Surrogate-model predictions

NiGe(101)/CaBr2(110) interface by estimated r2SCAN+rVV10 (remark: this method failed a lab check: work of separation) → interfacial work of separation 0.42 J m⁻²
SrCl2(110)/Si2CN4(100) interface by estimated r2SCAN+rVV10 → interfacial work of separation 0.81 J m⁻²
F-43m GaAs(100) on I4/mmm Sr2ZnN2(001) by estimated r2SCAN+rVV10 → interfacial work of separation 1.45 J m⁻²
LiAlSi(110)/cubic C(110) interface by estimated r2SCAN+rVV10 → interfacial work of separation 3.46 J m⁻²
HgIn(10-14)/CoO(100) interface by estimated r2SCAN+rVV10 (remark: this method failed a lab check: work of separation) → interfacial work of separation 0.77 J m⁻²
I4/m Ti5Se4(100) on Fm-3m PbSe(110) by estimated r2SCAN+rVV10 (remark: this method failed a lab check: work of separation) → interfacial work of separation 0.44 J m⁻²
WN(0001)/Al(111) interface by estimated r2SCAN+rVV10 → interfacial work of separation 5.4 J m⁻²
I-42m V3S(100) on Fddd RuGa2(010) by estimated r2SCAN+rVV10 (remark: this method failed a lab check: work of separation) → interfacial work of separation 3.12 J m⁻²
AuZn(100)/SiTe2(0001) interface by estimated r2SCAN+rVV10 → interfacial work of separation 1.29 J m⁻²
IrGe(001)/NbPd3(112) interface by estimated r2SCAN+rVV10 → interfacial work of separation 3.4 J m⁻²
VH2(111)/Ba3Nb2O8(0001) interface by estimated r2SCAN+rVV10 (remark: this method failed a lab check: work of separation) → interfacial work of separation 0.38 J m⁻²
Sn(100)/PbF2(110) interface by estimated r2SCAN+rVV10 (remark: this method failed a lab check: work of separation) → interfacial work of separation 0.33 J m⁻²
CaTe(100)/SiB3(100) interface by estimated r2SCAN+rVV10 → interfacial work of separation 1.27 J m⁻²
NbIr(110)/BiOCl(001) interface by estimated r2SCAN+rVV10 (remark: this method failed a lab check: work of separation) → interfacial work of separation 1.05 J m⁻²
Sr3SnO(100)/TbMg(100) interface by estimated r2SCAN+rVV10 → interfacial work of separation 1.93 J m⁻²
YB4(100)/Co2B(110) interface by estimated r2SCAN+rVV10 → interfacial work of separation 3.8 J m⁻²
Pbam Ti9Se2(010) on I4/mmm Pt2Si(101) by estimated r2SCAN+rVV10 → interfacial work of separation 2.52 J m⁻²
TiSi2(010) (C49 type) covered by Pt3Sn(111) by estimated r2SCAN+rVV10 (remark: this method has passed no lab check, and failed one on pairs that react) → interfacial work of separation 3.43 J m⁻²
P6/mmm TiB2(10-11) on P6/mmm SrAg5(10-10) by estimated r2SCAN+rVV10 → interfacial work of separation 1.97 J m⁻²
P63/mmc Ru(0001) on I4/mmm NbPd3(001) by estimated r2SCAN+rVV10 → interfacial work of separation 5.45 J m⁻²
KPrS2(0001)/AgInSe2(101) interface by estimated r2SCAN+rVV10 → interfacial work of separation 0.4 J m⁻²
Tm(0001)/hexagonal MoTe2(0001) interface by estimated r2SCAN+rVV10 (remark: this method failed a lab check: work of separation) → interfacial work of separation 1.94 J m⁻²
TaN(10-10) (P-62m)/ScGe2(010) interface by estimated r2SCAN+rVV10 → interfacial work of separation 3.24 J m⁻²
Pt2B(0001)/Ti3AlC2(0001) interface by estimated r2SCAN+rVV10 → interfacial work of separation 5.98 J m⁻²
AuSn(10-11)/PrOI(001) interface by estimated r2SCAN+rVV10 (remark: this method failed a lab check: work of separation) → interfacial work of separation 0.32 J m⁻²
I41/amd YSi2(001) on Fm-3m SrF2(110) by estimated r2SCAN+rVV10 (remark: this method failed a lab check: work of separation) → interfacial work of separation 0.53 J m⁻²
WSi2(001)/NdNbO4(22-1) interface by estimated r2SCAN+rVV10 (remark: this method failed a lab check: work of separation) → interfacial work of separation 1.58 J m⁻²
Fm-3m Pt(110) on I-42d CuInTe2(110) by estimated r2SCAN+rVV10 (remark: this method failed a lab check: work of separation) → interfacial work of separation 2.54 J m⁻²
K2S(110)/Si2N2O(110) interface by estimated r2SCAN+rVV10 → interfacial work of separation 1.51 J m⁻²
Sr-terminated cubic perovskite-type SrVO3(001) covered by RuAl(110) by estimated r2SCAN+rVV10 (remark: this method has passed no lab check, and failed one on pairs that react) → interfacial work of separation 1.05 J m⁻²
MoSi2(001)/YGe3(010) interface by estimated r2SCAN+rVV10 → interfacial work of separation 2.66 J m⁻²
BaPd(111)/MoC(11-20) interface by estimated r2SCAN+rVV10 → interfacial work of separation 2.27 J m⁻²